At the ML-r²SCAN+rVV10 level, the mercury magnesium antimonide Hg4Mg2Sb (R-3m) shows a plasma energy ħω_p of 5.81 eV.

At the ML-PBEsol+U level, RbCuF3 (I4/mcm) (remark: without LO-TO splitting) shows an ω_max(Γ) of 478 cm-1.

At the ML-r²SCAN+rVV10 level, Cs2K2NbPSe10 (Pnma) shows an effective hole mass of 3.7 mₑ.

According to ML-r²SCAN, CaAg2RhF8 (P2/m) has a predicted energy gap of 0.00 eV.

At the ML-r²SCAN level, zirconium titanium germanium oxide glass (Zr0.4Ti0.34Ge0.26O2) (remark: a learned potential made the glass) shows a low-frequency dielectric constant of 18.7.

According to ML-RPBE, the (041) surface of Hf-Sc-Al-Zn compound HfSc21Al7Zn7 (Cmcm) has a DFT-RPBE adsorption energy E_ads of H of -1.07 eV.

At the ML-r²SCAN level, a-HfSiO4 with a ZrNb3 overlayer (remark: a learned potential made the glass) shows an unrelaxed work of adhesion of 2.34 J/m2.

According to ML-r²SCAN, the (001) surface of hafnium sulfide Hf13S24 (P-1) has a workfunction of 4.63 eV.

According to ML-r²SCAN, a-HfO2 with a crystalline Ru3Al overlayer, with 7 O/nm² at the interface (remark: a learned potential made the glass; this method failed a lab check) has a WF_eff of 4.86 eV.

According to ML-r²SCAN, Ba3SrY4Mg4Nb4O24 (Pca21) has a formation energy per atom of -3.33 eV/atom.

According to ML-HSE06, the cesium rubidium thallium fluoride Cs2Rb3TlF6 (C2/m) has an ion-clamped dielectric constant of 2.33.

At the ML-r²SCAN level, the lithium hafnium tungsten nitride Li2HfWN4 (Pmn21) shows a shear modulus G of 47.7 GPa.

At the ML-r²SCAN+rVV10 level, silicon tantalum phosphorus oxide glass (Ta/(Si+Ta+P) = 0.28, P/(Si+Ta+P) = 0.18) (remark: a learned potential made the glass) shows an energy of formation ΔEf of -2.84 eV/atom.

At the ML-HSE06 + SOC level, the In0.4375Al0.5625As0.75P0.25/GaAs0.8125Sb0.1875 heterojunction on In0.375Al0.625As(001) (remark: this method failed a lab check) shows an electron barrier from In0.4375Al0.5625As0.75P0.25 into GaAs0.8125Sb0.1875 of -0.44 eV.

According to ML-r²SCAN+rVV10, Cs2U2Tl2Te3S3 (P-1) has a bulk modulus K of 23.3 GPa.

According to an ML model of a learned potential, As-Se-S glass (32 at.% Se and 5 at.% S, balance As) has a mass density ρm of 4.25 g/cm³.

According to ML-r²SCAN+rVV10, 1L α-In2Se3 (octahedral indium down) on a copper(100) electrode has a rigid work of separation of 1.58 J/m2.

According to ML-HSE06 + SOC, Al0.9375Ga0.0625Sb/In0.5Al0.375Ga0.125As0.75Sb0.25 on GaSb(001) (remark: this method failed a lab check) has an electron barrier from Al0.9375Ga0.0625Sb into In0.5Al0.375Ga0.125As0.75Sb0.25 of -0.86 eV.

According to ML-HSE06, Sr2TlH7 (C2/c) has a predicted energy gap of 3.10 eV.

According to ML-r²SCAN+rVV10, Bi3Te2Se2 (20-1) (C2/m) has a workfunction of 4.03 eV.

At the ML-r²SCAN level, Tm6Ni2Ga (P42/m) (remark: 4f levels left out) shows a predicted energy gap of 0.00 eV.

At the ML-r²SCAN level, S-Si-Te glass (36 at.% Si and 11 at.% Te, balance S) (remark: a learned potential made the glass) shows a low-frequency dielectric constant of 5.87.

At the ML-r²SCAN+rVV10 level, the beryllium zinc telluride BeZnTe2 (I-42d) (remark: without LO-TO splitting) shows an ω_max(Γ) of 472 cm-1.

At the ML-r²SCAN level, the Sn-Ni-In compound Sn2Ni2In (Cmmm) shows a plasma energy ħω_p of 5.51 eV.